formula & space group & case & theory & remark & result \\
\hline
Ag3Cu3P2S8 & P1, triclinic & Pd_Ag center & an ML model of the study of a defect (r2SCAN, against HSE06's band edges) & further charges may be stable & mid-gap defect formation energy in the most favourable chemical-potential limit 1.0 eV \\
a-Se57Sb43 & - & - & ML-r2SCAN+D3 & a learned potential made the glass & estimated bandgap energy with band tails omitted 1.4 eV \\
Ca3Au(110) slab & Pm-3n, cubic & - & ML-r2SCAN & - & E_vac − E_F 2.7 eV \\
cubic DyH2(111)/tetragonal Na2HgO2(001) junction & - & - & ML-r2SCAN+rVV10 & this method failed a lab check & work of interfacial separation 1.7 J/m^2 \\
Mg9Al18Ag7 & I222 & - & ML-r2SCAN & - & ω_p 4.1 eV \\
Ca9Mg6P5N5 & P-1, triclinic & for T = 300 K & ML-r2SCAN & - & phonon thermal conductivity of the isotopically pure crystal 3.1 W/m-K \\
AlSnO(SmO3) & Pnma, orthorhombic & - & ML-r2SCAN & without LO-TO splitting & top zone-centre optical mode 796 cm⁻¹ \\
Rh(111) on a rhombohedral perovskite-structured LaAlO3(11−20) substrate & - & - & ML-r2SCAN+rVV10 & this method failed a lab check & work of separation (WoS) 1.5 J/m^2 \\
a-Ge29S29Si27Te15 & - & - & ML-r2SCAN+D3 & a learned potential made the glass & formation energy -0.1 eV/atom \\
PtGe/InGaP2(001) interface & - & - & ML-r2SCAN & - & interfacial energy 0.7 J/m^2 \\
a-ZrO2–BaO–Al2O3 (59.3 mol% ZrO2, 34.9 mol% BaO, 5.8 mol% Al2O3) & - & - & ML-r2SCAN+rVV10 & a learned potential made the glass & formation energy -3.5 eV/atom \\
FeNiZnGe2(012) slab & Pmma, orthorhombic & - & ML-r2SCAN & - & surface energy per unit area 1.4 J/m^2 \\